A fitted model's guesses for real and hypothetical materials (not first-principles results):

Mg₇Ni₃Sn₇Ir₁₃Rh₇ (space group #129); ML-r2SCAN; ΔH_f -0.37 eV atom⁻¹
intermetallic ScPd₆Tl (space group #107); ML-r2SCAN; ΔH_f -0.52 eV atom⁻¹
Zn6Ga6Ir7Ru7 (space group R-3m); ML-r2SCAN; ΔH_f -0.25 eV atom⁻¹
Rb₆MgCdSe₃S₅ (space group #4); ML-r2SCAN+rVV10; ΔH_f -1.13 eV atom⁻¹